Surrogate-model predictions

A Ni interstitial defect adjacent to Ca incorporated on the Cd sublattice in CdTe (cadmium telluride) was studied in ML-predicted HSE06, where its complex binding energy for Ca_Cd^{×} + Ni_i^{×} -> (Ca_Cd-Ni_i)^{×} (energy released on pairing) equals 0.14 eV.
Within ML-HSE06, K incorporated on the Hf sublattice adjacent to C incorporated on the O sublattice in orthorhombic HfO2 (hafnia) in Pca2_1 (remark: shallow levels aren't counted) is found to have a (−/2−) CTL below the CBM of 2.37 eV.
Interstitial Au diffusion in monoclinic zirconium dioxide (+1 charge state) was studied in surrogate r2SCAN, where its migration barrier equals 2.29 eV.
Mn incorporated on the Mo sublattice adjacent to Ag incorporated on the Mo sublattice in 2H-molybdenum disulphide was studied in estimated HSE06, where its complex binding energy for Ag_Mo′ + Mn_Mo′ -> (Ag_Mo-Mn_Mo)′′ (energy released on pairing) equals 0.5 eV.
N-vacancy-assisted migration of N-site Te in AlN (aluminum nitride) (+2 charge state) was studied in estimated r2SCAN, where its migration barrier equals 4.83 eV.
O-vacancy-assisted migration of O-site F in bixbyite scandia (+1 charge state) was studied in ML-estimated HSE06, where its migration barrier equals 2.35 eV.
O on the N site adjacent to As incorporated on the O sublattice in sinoite (disilicon dinitride oxide) was studied in ML-estimated HSE06 (remark: shallow levels aren't counted), where its (0/2−) CTL below the CBM equals 1.5 eV.
Zn incorporated on the La sublattice adjacent to C incorporated on the La sublattice in hexagonal lanthana was studied in ML-estimated HSE06, where its complex binding energy for C_La^{•} + Zn_La′ -> (C_La-Zn_La)^{×} (energy released on pairing) equals 0.78 eV.
Mg migration by the interstitial mechanism in SnO in P4/nmm (tetragonal, charge +2) was studied in ML-predicted HSE06, where its migration barrier equals 0.65 eV.
A C interstitial adjacent to Cr incorporated on the C sublattice in 4H-silicon carbide in P6_3mc was studied in surrogate HSE06 (remark: shallow levels aren't counted), where its (0/−) CTL above the VBM equals 2.61 eV.
In on Ga's site next to Zr on Ga's site in wurtzite GaN in P63mc was studied in ML-HSE06, where its complex binding energy for In_Ga^{×} + Zr_Ga^{•} -> (In_Ga-Zr_Ga)^{•} (energy released on pairing) equals 0.02 eV.
Al-vacancy-assisted migration of Al-site Ta in corundum aluminum oxide (-1 charge state) was studied in estimated r2SCAN, where its migration barrier equals 2.75 eV.
Within ML-estimated HSE06, Zr incorporated on the Be sublattice adjacent to Se incorporated on the O sublattice in wurtzite beryllia is found to have a complex binding energy for Fermi energy at the valence band edge (energy released on pairing) of -1.8 eV.
Interstitial Co next to interstitial Ga in β-Ga2O3 in C2/m was studied in estimated HSE06 (remark: shallow levels aren't counted), where its (2+/0) CTL below the CBM equals 0.12 eV.
Ga-vacancy-assisted migration of Ga-site C in GaAs (gallium(III) arsenide) (-2 charge state) was studied in surrogate r2SCAN, where its migration barrier equals 2.84 eV.
Within ML-HSE06, Se incorporated on the O sublattice adjacent to P incorporated on the Si sublattice in low quartz (silicon dioxide) is found to have a complex binding energy for Fermi energy at mid-gap (energy released on pairing) of 0.36 eV.